RbAlP2S7 (C2)
functional: ML-r²SCAN+rVV10
remark: without LO-TO splitting
highest optical phonon frequency at Γ: 614 1/cm

BaGaAlTe4 (No. 125)
functional: ML-r²SCAN+rVV10
remark: without LO-TO splitting
highest optical phonon frequency at Γ: 334 1/cm